{"formula": "Ag2CdSiS4", "sg": "I-4", "xc": "ML-r2SCAN", "static permittivity": 9}
{"formula": "ZrTi3Te8O24", "sg": "C2/c", "xc": "ML-r2SCAN+U, with HSE06's ε∞", "static permittivity": 32}
{"formula": "Ta3Sb3MoO18", "sg": "R3", "xc": "ML-r2SCAN", "static permittivity": 21}
{"formula": "Na4Li4Nb2O9", "sg": "P-1", "xc": "ML-r2SCAN", "static permittivity": 14}
{"formula": "TlUF6", "sg": "Fm-3m", "xc": "ML-r2SCAN+U and HSE06", "static permittivity": 7}
{"formula": "Ga2TeS2", "sg": "R3", "xc": "ML-r2SCAN and r2SCAN+rVV10", "static permittivity": 10}
{"formula": "Sr2Ti3O8", "sg": "C2/m", "xc": "ML-r2SCANh", "static permittivity": 52}
{"formula": "Sr2Mn(OH)6", "sg": "P21/c", "xc": "ML-r2SCAN+U and HSE06", "static permittivity": 13}
{"formula": "Cu3V4O13", "sg": "C2/c", "xc": "ML-r2SCANh", "static permittivity": 10}
{"formula": "Rb7Te5O2", "sg": "Immm", "xc": "ML-r2SCAN", "static permittivity": 9}
{"formula": "Sr3Ca3Mn5TiO18", "sg": "I-4", "xc": "ML-r2SCAN+U and PBEsol+U", "static permittivity": 64}
{"formula": "Na2CdGe2S6", "sg": "Cc", "xc": "ML-r2SCAN", "static permittivity": 8}